## CuPd(110) in contact with Ca-ended calcium zirconate (010)
ML-r²SCAN+rVV10 with HSE06 band edges results
barrier height Φ_Bn: 2.54 eV

## CuZn(110) on Li2CO3(001) (zabuyelite structure)
ML-r²SCAN+rVV10 with HSE06 band edges results
barrier height Φ_Bn: 4.09 eV

## tin(100) in contact with zinc oxide (10−10)
ML-r²SCAN+rVV10 with HSE06 band edges results
barrier height Φ_Bn: -0.17 eV

## rhodium(001) in contact with diamond-structured carbon(110)
ML-r²SCAN+rVV10 with HSE06 band edges results
barrier height Φ_Bn: 4.10 eV

## cadmium(0001) in contact with Ca-ended calcium zirconate (010)
ML-r²SCAN+rVV10 with HSE06 band edges results
barrier height Φ_Bn: 2.12 eV

## cadmium(0001) in contact with ZrO2-ended barium zirconate (001)
ML-r²SCAN+rVV10 with HSE06 band edges results
barrier height Φ_Bn: 1.56 eV

## nickel(001) in contact with lithium tantalate (10−10)
ML-r²SCAN+rVV10 with HSE06 band edges results
barrier height Φ_Bn: 1.47 eV

## titanium nitride (001) in contact with yttrium fluoride (010)
ML-r²SCAN+rVV10 with HSE06 band edges results
barrier height Φ_Bn: 2.26 eV

## rhodium(111) in contact with scandium oxide (110)
ML-r²SCAN+rVV10 with HSE06 band edges results
barrier height Φ_Bn: 2.66 eV

## Cu(111) on HfSiO4(100) (zircon structure)
ML-r²SCAN+rVV10 with HSE06 band edges results
barrier height Φ_Bn: 2.67 eV

## iron(110) in contact with yttrium oxyfluoride (0001)
ML-r²SCAN+rVV10 with HSE06 band edges results
barrier height Φ_Bn: 2.73 eV

## Al3Sc(111) on LiGaO2(100) (β-NaFeO2 structure)
ML-r²SCAN+rVV10 with HSE06 band edges results
barrier height Φ_Bn: 1.04 eV

## gallium(010) in contact with boron oxide (01−11)
ML-r²SCAN+rVV10 with HSE06 band edges results
barrier height Φ_Bn: 3.46 eV

## Co(0001) on TiO2-ended SrTiO3(001) (cubic perovskite structure)
ML-r²SCAN+rVV10 with HSE06 band edges results
barrier height Φ_Bn: 0.35 eV

## ruthenium aluminide (110) in contact with niobium pentoxide (111)
ML-r²SCAN+rVV10 with HSE06 band edges results
barrier height Φ_Bn: 0.55 eV

## CuAu(101) in contact with strontium fluoride (111)
ML-r²SCAN+rVV10 with HSE06 band edges results
barrier height Φ_Bn: 3.95 eV

## vanadium(110) in contact with yttrium disilicate (110)
ML-r²SCAN+rVV10 with HSE06 band edges results
barrier height Φ_Bn: 1.69 eV

## iridium(111) in contact with zinc blende-structured silicon carbide (110)
ML-r²SCAN+rVV10 with HSE06 band edges results
barrier height Φ_Bn: 0.90 eV

## tantalum(110) in contact with tungsten trioxide (001)
ML-r²SCAN+rVV10 with HSE06 band edges results
barrier height Φ_Bn: -0.04 eV

## tungsten(110) in contact with tetragonal zirconia-structured zirconia(001)
ML-r²SCAN+rVV10 with HSE06 band edges results
barrier height Φ_Bn: 1.37 eV

## tin(100) in contact with lanthanum scandate (001)
ML-r²SCAN+rVV10 with HSE06 band edges results
barrier height Φ_Bn: 2.28 eV

## hafnium(0001) in contact with magnesium orthosilicate (100)
ML-r²SCAN+rVV10 with HSE06 band edges results
barrier height Φ_Bn: 2.26 eV

## nickel(001) in contact with sodium oxide (111)
ML-r²SCAN+rVV10 with HSE06 band edges results
barrier height Φ_Bn: 2.51 eV

## sodium(110) in contact with ceria(110)
ML-r²SCAN+rVV10 with HSE06 band edges results
barrier height Φ_Bn: 0.69 eV

## TiAl(101) on MgF2(110) (rutile structure)
ML-r²SCAN+rVV10 with HSE06 band edges results
barrier height Φ_Bn: 2.45 eV

## barium(110) in contact with lanthanum indate (001)
ML-r²SCAN+rVV10 with HSE06 band edges results
barrier height Φ_Bn: 0.72 eV

## tantalum(110) in contact with sodium chloride (110)
ML-r²SCAN+rVV10 with HSE06 band edges results
barrier height Φ_Bn: 1.73 eV

## Zn(0001) on Ga2O3(010) (β-gallia structure)
ML-r²SCAN+rVV10 with HSE06 band edges results
barrier height Φ_Bn: 1.01 eV

## Cu(001) on Sr-ended SrHfO3(101) (orthorhombic perovskite structure)
ML-r²SCAN+rVV10 with HSE06 band edges results
barrier height Φ_Bn: 2.40 eV

## lead(111) in contact with lithium tantalate (11−20)
ML-r²SCAN+rVV10 with HSE06 band edges results
barrier height Φ_Bn: 0.94 eV

## nickel(111) in contact with niobium pentoxide (100)
ML-r²SCAN+rVV10 with HSE06 band edges results
barrier height Φ_Bn: 0.52 eV

## zinc(0001) in contact with lithium phosphate (010)
ML-r²SCAN+rVV10 with HSE06 band edges results
barrier height Φ_Bn: 4.28 eV